orthorhombic CdP2 (space group Pna2_1, no. 33), carbon substituting for phosphorus (C_P) by ML-HSE (remark: further charges may be stable) => charge-state transition level (0/−1) referenced to the VBM 0.5 eV
tetragonal Li2GaBS4 (space group I-4, no. 82), sulfur vacancy defect (Vac_S) by ML-r²SCAN with HSE06 band edges (remark: further charges may be stable) => charge-state transition level (0/−1) referenced to the VBM 3.4 eV
tetragonal MgSiP2 (space group I-42d, no. 122), magnesium antisite on the silicon site (Mg_Si) by ML-r²SCAN with HSE06 band edges (remark: further charges may be stable) => charge-state transition level (0/−1) referenced to the VBM 0.4 eV
tetragonal CsBa8Nb5Cu2O22 (space group I4/mcm, no. 140), niobium vacancy defect (Vac_Nb) by ML-r²SCAN with HSE06 band edges (remark: further charges may be stable) => charge-state transition level (0/−1) referenced to the VBM 0.6 eV
orthorhombic CaSiP2 (space group Pna2_1, no. 33), silicon antisite on the phosphorus site (Si_P) by ML-DD-RSH-CAM (remark: further charges may be stable) => charge-state transition level (0/−1) referenced to the VBM 1.0 eV
monoclinic LaAs2 (space group P2_1/c, no. 14), carbon substituting for arsenic (C_As) by ML-DD-RSH-CAM (remark: further charges may be stable) => charge-state transition level (0/−1) referenced to the VBM 0.2 eV
Sr2SiSe4 (space group Pnma), Se on Si's site by ML-HSE (remark: further charges may be stable) => charge-state transition level (0/−1) referenced to the VBM 2.0 eV
monoclinic Li2Ge2Te3 (space group Cm, no. 8), tellurium vacancy defect (Vac_Te) by ML-HSE (remark: further charges may be stable) => charge-state transition level (0/−1) referenced to the VBM 0.7 eV
C16H20CoO10 (space group P-1), Co vacancy by ML-r²SCAN+rVV10 with HSE06 band edges (remark: further charges may be stable) => charge-state transition level (0/−1) referenced to the VBM 2.3 eV
Sr3Ga3SbSi2O14 (space group P321), Mg on Ga's site by ML-HSE (remark: further charges may be stable) => charge-state transition level (0/−1) referenced to the VBM 1.1 eV
orthorhombic SrCuZn2F8 (space group Cmmm, no. 65), fluorine vacancy defect (Vac_F) by ML-r²SCAN with HSE06 band edges (remark: further charges may be stable) => charge-state transition level (0/−1) referenced to the VBM 4.3 eV
triclinic K2Zn(H2P2O7)2·2H2O (space group P-1, no. 2), nitrogen substituting for oxygen (N_O) by ML-HSE (remark: further charges may be stable) => charge-state transition level (0/−1) referenced to the VBM 2.5 eV
InGaSe3 (space group Cc), Se vacancy by ML-r²SCAN+rVV10 with HSE06 band edges (remark: further charges may be stable) => charge-state transition level (0/−1) referenced to the VBM 1.7 eV
orthorhombic Ge2SeS (space group Pmc2_1, no. 26), gallium substituting for germanium (Ga_Ge) by ML-HSE (remark: further charges may be stable) => charge-state transition level (0/−1) referenced to the VBM 0.6 eV
tetragonal Ba2CaWO6 (space group I4/m, no. 87), lithium substituting for calcium (Li_Ca) by ML-r²SCAN with HSE06 band edges (remark: further charges may be stable) => charge-state transition level (0/−1) referenced to the VBM 1.0 eV
Ge8Te7Se (space group R3m), V on Ge's site by ML-r²SCAN+rVV10 with HSE06 band edges (remark: further charges may be stable) => charge-state transition level (0/−1) referenced to the VBM 0.4 eV
monoclinic CaAgSbTe3 (space group P2_1/m, no. 11), nitrogen substituting for tellurium (N_Te) by ML-DD-RSH-CAM (remark: further charges may be stable) => charge-state transition level (0/−1) referenced to the VBM 0.0 eV
orthorhombic Ag3TaSe2S2 (space group Cmm2, no. 35), tantalum antisite on the silver site (Ta_Ag) by ML-HSE (remark: further charges may be stable) => charge-state transition level (0/−1) referenced to the VBM 2.3 eV
HAlO2 (space group R-3m), H vacancy by ML-r²SCAN with HSE06 band edges (remark: further charges may be stable) => charge-state transition level (0/−1) referenced to the VBM 1.9 eV
RhPbS (space group P21/c), Pb vacancy by ML-r²SCAN with HSE06 band edges (remark: further charges may be stable) => charge-state transition level (0/−1) referenced to the VBM 0.1 eV
monoclinic K5ReO6 (space group C2/m, no. 12), potassium antisite on the rhenium site (K_Re) by ML-r²SCAN with HSE06 band edges (remark: further charges may be stable) => charge-state transition level (0/−1) referenced to the VBM 1.9 eV
triclinic PaBeCSb (space group P1, no. 1), magnesium substituting for protactinium (Mg_Pa) by ML-r²SCAN with HSE06 band edges (remark: further charges may be stable) => charge-state transition level (0/−1) referenced to the VBM 0.0 eV
stannite Cu2MgSnS4, chromium substituting for tin (Cr_Sn) by ML-HSE (remark: further charges may be stable) => charge-state transition level (0/−1) referenced to the VBM 0.8 eV
Be2Ga2Ge6Sb3As3 (space group Pm), Cd on Be's site by ML-HSE (remark: further charges may be stable) => charge-state transition level (0/−1) referenced to the VBM 1.0 eV